Estimates from a network trained on simulations (not simulated directly)

Crystal  Space group  Functional  Maximum integrated spin magnetization within an atomic sphere [Bohr magnetons]
Ag14 Fe9 Ga7 K3 O32  Imma  ML-r2SCAN+U  3.9
Mn1 O8 Pb2 Sn2  C2/m  ML-r2SCAN+U  3.3
Ca3Mn2V4O14F2  C2/m  ML-r2SCAN+U  4.2
Co2 La1 Zn1  P4/mmm  ML-r²SCAN  1.5
Br8 Co2 Cs3  Pbca  ML-r2SCAN+U+rVV10  2.8
C4 In4 Mn1 Rh1 Ti6  P321  ML-r²SCAN  3.0
RuNiSn4  P2/m  ML-r²SCAN  0.4
Ca1 Fe4 Sn12  Im3̄  ML-r²SCAN  2.3
LaMoRhP2  I-4m2  ML-r²SCAN  0.4
Al1 Cr1 O6 Ru1  P4₂nm  ML-r2SCAN+U  1.8
Ba1 Eu1 O8 P2  C2/c  ML-r2SCAN+U  6.2
F6 Ni1 Te1  P1̄  ML-r2SCAN+U  1.7